These calculated values have been blurred a little, so none is exact

Formula	Symmetry	System	Functional	Association energy (E_F at the CBM, positive means attraction) [eV]
wurtzite zinc oxide	No. 186	vacancy on the O sublattice adjacent to a substitutional Al impurity at the Zn site	approximate DFT-HSE06	-1.04